Learned estimates of DFT results for possibly hypothetical materials (not calculations):

## cubic Rh₃Se₈ [Ia-3, no. 206], (1 1 1) surface plane
ML-RPBE results
RPBE ΔE_ads(*H): -0.3 eV

## tetragonal HgZn₃S₄ [I-42m, no. 121], (1 0 2) surface plane
an ML model of the study of adsorption in HSE06 (starting from r²SCAN+rVV10's structures) results
hybrid-DFT (HSE06) adsorption energy for *S: 1.1 eV

## orthorhombic La₂AuAs [Cmcm, no. 63], (1 3 0) surface plane
an ML model of the study of adsorption in HSE06+D4 (starting from r²SCAN's structures) results
E_ads of CO (HSE06+D4): -1.6 eV

## hexagonal Zr₁₀Ga₃Bi₃ [P-62m, no. 189], (0001) surface plane
ML-RPBE results
*CH₃ adsorption energy ΔE from RPBE: -0.3 eV

## orthorhombic RhCuSc₂ [Cmme, no. 67], (1 1 0) surface plane
ML-r²SCAN results
OOH adsorption energy (r2SCAN): 1.5 eV

## Fe2CuAl3 [P4/mmm], (113) surface
ML-r²SCAN results
r2SCAN-calculated sulfur adsorption energy ΔE_S: -2.1 eV

## trigonal MgHgSe₂ [P3m1, no. 156], (11-20) surface plane
ML-RPBE results
RPBE ΔE_ads(*H): 1.1 eV

## trigonal Ba₆SrMg₄FePd₃ [P3m1, no. 156], (01-12) surface plane
ML-r²SCAN results
r2SCAN-calculated hydrogen adsorption energy ΔE_H: -0.7 eV

## tetragonal Nb₂WIn [P4/mmm, no. 123], (0 0 1) surface plane
ML-r²SCAN results
r2SCAN-calculated fluorine adsorption energy ΔE_F: -1.9 eV

## tetragonal Ca₃CrO₅ [P4/ncc, no. 130], (1 0 1) surface plane
an ML model of the study of adsorption in HSE06 (starting from r²SCAN's structures) results
ΔE_ads(CH₃) at the HSE06 level: 0.5 eV

## cubic TiWFe₂ [Fm-3m, no. 225], (1 1 0) surface plane
ML-RPBE results
*OH adsorption energy ΔE from RPBE: -1.4 eV

## Zn3TeO6 [C2/c], (011) surface
ML-RPBE results
*CO adsorption energy ΔE from RPBE: -0.4 eV

## orthorhombic LaMgGe [Pnma, no. 62], (1 0 1) surface plane
ML-RPBE results
*CO adsorption energy ΔE from RPBE: -1.5 eV

## AgAu [P4/mmm], (101) surface
ML-RPBE results
*OH adsorption energy ΔE from RPBE: 1.0 eV

## BaLaSn3 [Cmcm], (130) surface
an ML model of the study of adsorption in HSE06+D4 (starting from r²SCAN's structures) results
E_ads of OH (HSE06+D4): -1.5 eV

## monoclinic TbScFe₂Si₄ [P2₁/m, no. 11], (1 1 -1) surface plane
ML-r²SCAN results
r2SCAN-calculated fluorine adsorption energy ΔE_F: -2.0 eV

## tetragonal Y₅Al₃C₄ [P4/mbm, no. 127], (2 1 1) surface plane
ML-BEEF-vdW, on RPBE's structures results
N adsorption energy (BEEF-vdW): -2.1 eV

## IrO2 [Pa-3], (111) surface
ML-RPBE results
RPBE ΔE_ads(*H): -0.8 eV

## Rh3Al2Si3 [R-3m], (0001) surface
ML-RPBE results
RPBE ΔE_ads(*H): 0.0 eV

## rhombohedral LiCa₄Ni₃N₄ [R3m, no. 160], (11-20) surface plane
an ML model of the study of adsorption in HSE06 (starting from r²SCAN's structures) results
hybrid-DFT (HSE06) adsorption energy for *H: -1.1 eV

## TiCa2O4 [Fd-3m], (100) surface
ML-RPBE results
RPBE ΔE_ads(*O): 2.4 eV

## orthorhombic La₂Zr₄ScTi₂Ge₆ [Immm, no. 71], (1 1 0) surface plane
an ML model of the study of adsorption in HSE06+D4 (starting from r²SCAN's structures) results
HSE06+D4 adsorption energy of chlorine: -3.1 eV

## hexagonal La₂Fe₂I [P6₃/mmc, no. 194], (0001) surface plane
ML-BEEF-vdW, on RPBE's structures results
O adsorption energy (BEEF-vdW): -2.4 eV

## trigonal Y₄Si₆IrRh [P3, no. 143], (0001) surface plane
an ML model of the study of adsorption in HSE06+D4 (starting from r²SCAN's structures) results
HSE06+D4 adsorption energy of hydrogen: -0.7 eV

## tetragonal VPt₆Zn [P4/mmm, no. 123], (1 1 2) surface plane
ML-RPBE results
RPBE ΔE_ads(*O): -0.3 eV

## orthorhombic copper monoxide [Cmcm, no. 63], (0 0 1) surface plane
ML-RPBE results
RPBE ΔE_ads(*C): 3.5 eV

## Ti7CrC8 [Fm-3m], (331) surface
ML-RPBE results
*OH adsorption energy ΔE from RPBE: -0.6 eV

## HfFe2SiC [Cmcm], (010) surface
ML-r²SCAN results
r2SCAN-calculated hydrogen adsorption energy ΔE_H: -0.7 eV

## Hf4Mn5Pd [P4/mmm], (111) surface
ML-RPBE results
RPBE ΔE_ads(*O): -2.4 eV

## orthorhombic YCuAl₂ [Cmcm, no. 63], (0 1 0) surface plane
ML-RPBE results
RPBE ΔE_ads(*H): -0.4 eV

## rhombohedral ZnFeO₃ [R-3, no. 148], (0001) surface plane
ML-RPBE results
*OH adsorption energy ΔE from RPBE: 1.7 eV

## orthorhombic ThMo₂O₆ [Pnma, no. 62], (2 1 1) surface plane
ML-RPBE results
*OOH adsorption energy ΔE from RPBE: 2.3 eV